According to ML-r2SCAN+rVV10, NP$_3$Sr$_6$ (R-3) has a shear modulus of 14.1 GPa. According to ML-GGA-PBEsol, the (001) surface plane of Be$_2$Ta$_2$O$_7$ (beryllium tantalum oxide) (P-1) has an ionization potential of 7.46 eV. At the ML-RPBE level, the intermetallic MnPt$_8$(301) surface (I4/mmm) shows an adsorption energy of S by RPBE of -1.43 eV. According to ML-r²SCAN, the zirconia–MoSb interface (remark: a learned potential made the glass) has a unrelaxed work of separation of 0.37 J/m².